## P4ON6 [Pnnm], C on O's site
ML-r2SCAN with HSE06 band edges results
remark: further charges may be stable
charge-state transition level (0/-1) referenced to the VBM: 2.92 eV

## ilmenite-type CaSnO3, N_O defect
ML-r2SCAN with HSE06 band edges results
remark: further charges may be stable
charge-state transition level (0/-1) referenced to the VBM: 2.76 eV

## Al2(CN2)3 [R-3c, rhombohedral], Si_N defect
ML-DFT-HSE06 results
remark: further charges may be stable
charge-state transition level (0/-1) referenced to the VBM: 3.16 eV

## Cs4Mg3H10 [Cmce, orthorhombic], Li_Mg defect
ML-r2SCAN with HSE06 band edges results
remark: further charges may be stable
charge-state transition level (0/-1) referenced to the VBM: 1.47 eV

## ZnAs2 [P4_32_12, tetragonal], Ge_As defect
ML-DFT-HSE06 results
remark: further charges may be stable
charge-state transition level (0/-1) referenced to the VBM: 0.48 eV

## K3AlSb2 [P-1, triclinic], Sb_i defect
ML-DFT-HSE06 results
remark: further charges may be stable
charge-state transition level (0/-1) referenced to the VBM: 0.60 eV

## PrAsO4 [I4_1/amd, tetragonal], Vac_O defect
ML-DD-RSH-CAM results
remark: further charges may be stable; 4f levels left out
charge-state transition level (0/-1) referenced to the VBM: 6.78 eV

## spinel Hf3N4, C_N defect
ML-r2SCAN with HSE06 band edges results
remark: further charges may be stable
charge-state transition level (0/-1) referenced to the VBM: 0.66 eV

## NaLi3SiO4 [I4_1/a, tetragonal], Vac_Na defect
ML-DD-RSH-CAM results
remark: further charges may be stable
charge-state transition level (0/-1) referenced to the VBM: 2.58 eV

## Si2SeS3 [Cm], As on Si's site
ML-DFT-HSE06 results
remark: further charges may be stable
charge-state transition level (0/-1) referenced to the VBM: 1.96 eV

## Ba2MgBiSb [Cmc21], Tb on Mg's site
ML-DD-RSH-CAM results
remark: further charges may be stable; 4f levels left out
charge-state transition level (0/-1) referenced to the VBM: 1.39 eV

## ZrSc4TiO10 [C2, monoclinic], N_O defect
ML-r2SCAN with HSE06 band edges results
remark: further charges may be stable
charge-state transition level (0/-1) referenced to the VBM: 1.75 eV